Surrogate-model predictions for materials that may not exist (not first-principles results)

At the ML-r2SCAN level, rhombohedral In2 Ir3 Si1 (R-3m) shows a ρλ along the worst axis of 20.6 ×10⁻¹⁶ Ω m².

At the ML-r2SCAN level, monoclinic B2 Hg1 O6 Si1 (Pm) (at a temperature of 300 K) shows a median mean free path of heat carriers of 7.4 nm.

According to ML-r2SCAN+SOC, YInO3 (R-3c) has a coefficient α of the linear-in-k spin splitting in the conduction band of 0.0000 eV Å.

According to ML-r2SCAN, orthorhombic Al1 Au3 In1 (Cmcm) has a R at λ = 650 nm of 73.1 %.